Predictions of a model fitted to DFT for possibly hypothetical materials (not simulated directly).

1. glassy SiAlCaOxNy (Si:Al:Ca = 66:21:13, O:N = 83:17): ML-r2SCAN+rVV10 (remark: a learned potential made the glass) mass density ρ_m 2.64 g cm⁻³
2. glassy Zn0.47Si0.44Zr0.09O1.53: ML-r2SCAN+rVV10 (remark: a learned potential made the glass) mass density ρ_m 3.88 g cm⁻³
3. amorphous Sr78Ti10Zn6Zr6 oxide: ML-r2SCAN+rVV10 (remark: a learned potential made the glass) mass density ρ_m 4.49 g cm⁻³
4. glassy Hf0.75B0.15Al0.1O1.875: ML-r2SCAN+rVV10 (remark: a learned potential made the glass) mass density ρ_m 8.16 g cm⁻³